{"compound": "orthorhombic Zn₉Sn₂P₃Rh₁₁", "space_group": "Pmmm, #47", "method": "ML-r2SCAN", "least unscreened plasma energy over polarisations [eV]": 2.63}
{"compound": "rhombohedral Pd₃Ba₂Si", "space_group": "R-3m, #166", "method": "ML-r2SCAN", "least unscreened plasma energy over polarisations [eV]": 3.29}
{"compound": "Sr4BN", "space_group": "C2/m", "method": "ML-r²SCAN+rVV10", "least unscreened plasma energy over polarisations [eV]": 1.47}
{"compound": "monoclinic In₁₁MgSr", "space_group": "C2/m, #12", "method": "ML-r2SCAN", "least unscreened plasma energy over polarisations [eV]": 5.06}
{"compound": "monoclinic Rh₇Mn₃Sm₇C₁₅", "space_group": "C2/m, #12", "method": "ML-r2SCAN", "least unscreened plasma energy over polarisations [eV]": 1.38}
{"compound": "rhombohedral CuCr₂Sc₄", "space_group": "R-3m, #166", "method": "ML-r2SCAN", "least unscreened plasma energy over polarisations [eV]": 1.84}
{"compound": "trigonal Cu₂Pd₃Sc", "space_group": "P-3m1, #164", "method": "ML-r2SCAN", "least unscreened plasma energy over polarisations [eV]": 3.89}
{"compound": "rhombohedral Ag₅Co₆Zn₄Y₂₅", "space_group": "R-3m, #166", "method": "ML-r2SCAN", "least unscreened plasma energy over polarisations [eV]": 1.34}
{"compound": "tetragonal Cu₂LaGeSi", "space_group": "I4mm, #107", "method": "ML-r2SCAN", "least unscreened plasma energy over polarisations [eV]": 4.62}
{"compound": "monoclinic V₂S₃", "space_group": "P2₁/m, #11", "method": "ML-r2SCAN", "least unscreened plasma energy over polarisations [eV]": 0.53}
{"compound": "orthorhombic Ru₂YCP", "space_group": "Cmcm, #63", "method": "ML-r2SCAN", "least unscreened plasma energy over polarisations [eV]": 2.70}
{"compound": "tetragonal ZnY₃", "space_group": "P4/mmm, #123", "method": "ML-r2SCAN", "least unscreened plasma energy over polarisations [eV]": 1.56}
{"compound": "triclinic Ga₂InPd₆", "space_group": "P-1, #2", "method": "ML-r2SCAN", "least unscreened plasma energy over polarisations [eV]": 5.03}
{"compound": "Nb8Al3Mo2C5", "space_group": "Cmcm", "method": "ML-r2SCAN", "least unscreened plasma energy over polarisations [eV]": 1.71}
{"compound": "orthorhombic LaAs₂", "space_group": "Cmce, #64", "method": "ML-r²SCAN+rVV10", "least unscreened plasma energy over polarisations [eV]": 1.00}
{"compound": "monoclinic Ag₂RuMg₃", "space_group": "P2/m, #10", "method": "ML-r2SCAN", "least unscreened plasma energy over polarisations [eV]": 4.60}
{"compound": "monoclinic Ga₃Zr₂Mn₄", "space_group": "C2/m, #12", "method": "ML-r2SCAN", "least unscreened plasma energy over polarisations [eV]": 1.73}
{"compound": "Hf5Zr18Ga3Sb15", "space_group": "P-62m", "method": "ML-r2SCAN", "least unscreened plasma energy over polarisations [eV]": 1.80}
{"compound": "tetragonal Cu₂RhMg", "space_group": "P4/mmm, #123", "method": "ML-r2SCAN", "least unscreened plasma energy over polarisations [eV]": 5.17}
{"compound": "orthorhombic AlPd₉La₂", "space_group": "Cmmm, #65", "method": "ML-r2SCAN", "least unscreened plasma energy over polarisations [eV]": 3.04}
{"compound": "CaMg4Sn2", "space_group": "R-3m", "method": "ML-r2SCAN", "least unscreened plasma energy over polarisations [eV]": 3.01}
{"compound": "orthorhombic Hf₁₁Si₂GeC₃", "space_group": "Pmmm, #47", "method": "ML-r2SCAN", "least unscreened plasma energy over polarisations [eV]": 2.02}
{"compound": "tetragonal In₆Ni₄Ba", "space_group": "I-42m, #121", "method": "ML-r2SCAN", "least unscreened plasma energy over polarisations [eV]": 1.74}
{"compound": "triclinic Pd₁₇In₈YCa₂Sr₁₀", "space_group": "P-1, #2", "method": "ML-r2SCAN", "least unscreened plasma energy over polarisations [eV]": 2.35}
{"compound": "rhombohedral ZnAu₄Sc₂Dy", "space_group": "R-3m, #166", "method": "ML-r2SCAN", "least unscreened plasma energy over polarisations [eV]": 3.52}
{"compound": "triclinic Pd₂Ga₉Mg₈LaSe₂", "space_group": "P1, #1", "method": "ML-r2SCAN", "least unscreened plasma energy over polarisations [eV]": 2.38}
{"compound": "CaNi11Ga", "space_group": "C2/m", "method": "ML-r2SCAN", "least unscreened plasma energy over polarisations [eV]": 3.48}
{"compound": "rhombohedral Sn₆Ni₅Al₄", "space_group": "R3m, #160", "method": "ML-r2SCAN", "least unscreened plasma energy over polarisations [eV]": 5.03}
{"compound": "rhombohedral CuSiTeS", "space_group": "R-3m, #166", "method": "ML-r²SCAN+rVV10", "least unscreened plasma energy over polarisations [eV]": 0.70}
{"compound": "CaOs2SbP", "space_group": "I4mm", "method": "ML-r2SCAN", "least unscreened plasma energy over polarisations [eV]": 3.14}
{"compound": "hexagonal Au₃Sn₂CuFeLu", "space_group": "P-62m, #189", "method": "ML-r2SCAN", "least unscreened plasma energy over polarisations [eV]": 2.84}
{"compound": "ScNi3In2", "space_group": "P-3m1", "method": "ML-r2SCAN", "least unscreened plasma energy over polarisations [eV]": 4.02}